Neural-network predictions for known or invented materials (not calculations)

When WN (10-10) on a NbTe2 (20-1) substrate is calculated with ML-r2SCAN+rVV10 (remark: this method failed a lab check), the ideal work of separation (W_sep) is 0.45 J/m^2. When KMgF3 (100) on a MgS (100) substrate is calculated with ML-r2SCAN+rVV10 (remark: this method failed a lab check), the ideal work of separation (W_sep) is 0.84 J/m^2. We ran ML-r2SCAN+rVV10 on R-3m CdCN2(01-12) on I-42d CuAlS2(110) (remark: this method failed a lab check) and found that its ideal work of separation (W_sep) is 0.91 J/m^2. We ran ML-r2SCAN+rVV10 on P6/mmm FeSn(0001) on Fm-3m Cu(110), fit 2 (remark: this method failed a lab check) and found that its ideal work of separation (W_sep) is 3.03 J/m^2. When P63/mmc Tm(10-11) on Fm-3m PbS(100) is calculated with ML-r2SCAN+rVV10 (remark: this method failed a lab check), the ideal work of separation (W_sep) is 2.58 J/m^2. When Fm-3m KF(100) on R-3m GeSb2Te4(0001) is calculated with ML-r2SCAN+rVV10 (remark: this method failed a lab check), the ideal work of separation (W_sep) is 0.19 J/m^2. We ran ML-r2SCAN+rVV10 on Cu3PSe4 (010) on a RuB2 (100) substrate (remark: this method failed a lab check) and found that its ideal work of separation (W_sep) is 1.53 J/m^2. When V2AlC (0001) on a cubic LaAlO3 (110) substrate is calculated with ML-r2SCAN+rVV10 (remark: this method failed a lab check), the ideal work of separation (W_sep) is 2.32 J/m^2. When SrZnO2 (001) on a GaAs (111)B substrate is calculated with ML-r2SCAN+rVV10 (remark: this method failed a lab check), the ideal work of separation (W_sep) is 1.22 J/m^2. When Fm-3m HoAs(100) on I4/mcm AgAuF4(100) is calculated with ML-r2SCAN+rVV10 (remark: this method failed a lab check), the ideal work of separation (W_sep) is 2.23 J/m^2. When P42/mnm GeO2(100) on Ia-3 Dy2O3(110) is calculated with ML-r2SCAN+rVV10 (remark: this method failed a lab check), the ideal work of separation (W_sep) is 1.04 J/m^2. When Sn (100) on a NdZn (110) substrate is calculated with ML-r2SCAN+rVV10 (remark: this method failed a lab check), the ideal work of separation (W_sep) is 1.86 J/m^2. We ran ML-r2SCAN+rVV10 on InGaZnO4 (11-20) on a RbSmS2 (0001) substrate (remark: this method failed a lab check) and found that its ideal work of separation (W_sep) is 0.38 J/m^2. When Ta5B6 (010) on a BaAl2O4 (0001) substrate is calculated with ML-r2SCAN+rVV10 (remark: this method failed a lab check), the ideal work of separation (W_sep) is 2.14 J/m^2. We ran ML-r2SCAN+rVV10 on NbAu2 (11-20) on a Cu2O (111) substrate (remark: this method failed a lab check) and found that its ideal work of separation (W_sep) is 2.66 J/m^2. When ZrGe (110) on a PdS (001) substrate is calculated with ML-r2SCAN+rVV10 (remark: this method failed a lab check), the ideal work of separation (W_sep) is 2.34 J/m^2. We ran ML-r2SCAN+rVV10 on Cmc21 Cs2S3(110) on P63mc InN(11-20) (remark: this method failed a lab check) and found that its ideal work of separation (W_sep) is 0.55 J/m^2. We ran ML-r2SCAN+rVV10 on ZnAl2S4 (111) on a WC (10-10) substrate (remark: this method failed a lab check) and found that its ideal work of separation (W_sep) is 1.31 J/m^2. When TaB2 (10-12) on a Ge (110) substrate, coincidence cell 2 is calculated with ML-r2SCAN+rVV10 (remark: this method failed a lab check), the ideal work of separation (W_sep) is 2.85 J/m^2. When Fm-3m CeO2(110) on I4/mcm Ta2Ni(110) is calculated with ML-r2SCAN+rVV10 (remark: this method failed a lab check), the ideal work of separation (W_sep) is 3.87 J/m^2. We ran ML-r2SCAN+rVV10 on Ag2F (10-10) on a cubic La2O3 (110) substrate (remark: this method failed a lab check) and found that its ideal work of separation (W_sep) is 1.39 J/m^2. When Ta2B (001) on an Y3TaO7 (110) substrate is calculated with ML-r2SCAN+rVV10 (remark: this method failed a lab check), the ideal work of separation (W_sep) is 2.29 J/m^2. When Fe (111) on a ferroelectric orthorhombic HfO2 (100) substrate is calculated with ML-r2SCAN+rVV10 (remark: this method failed a lab check), the ideal work of separation (W_sep) is 1.78 J/m^2. When BaMoO3 (100) on a WC (10-10) substrate is calculated with ML-r2SCAN+rVV10 (remark: this method failed a lab check), the ideal work of separation (W_sep) is 2.66 J/m^2.